Crystal; Theory; Remark; Result
FePt3 on top of 6H-SiC(0001); ML-r²SCAN; -; interface energy 0.34 J/m²
InSb/In0.125Al0.8125Ga0.0625Sb heterojunction, coherently strained to (001)-oriented Cd0.1875Mg0.8125Te; ML-HSE06 + SOC; this method failed a lab check; hole barrier from the first layer into the second 0.35 eV